{"formula": "Rb3CrSe4", "sg": "Pnma", "case": "neutral selenium vacancy, in the selenium-rich limit", "xc": "ML-r²SCAN", "formation energy [eV]": 1.42}
{"formula": "BaSrMn2Fe2O12", "sg": "Cmce", "xc": "ML-r2SCAN+U and HSE06", "static dielectric constant": 18.1}
{"formula": "SiMgON glass (37.1 at.% Si, 2 at.% Mg, 30.5 at.% O and 30.5 at.% N)", "xc": "ML-r2SCAN with HSE06's shift", "remark": "a learned potential made the glass; this method failed a lab check", "predicted Tauc gap [eV]": 5.13}
{"formula": "Sc3Cu3Ga", "sg": "Imm2", "xc": "ML-r²SCAN", "plasma frequency [eV]": 3.38}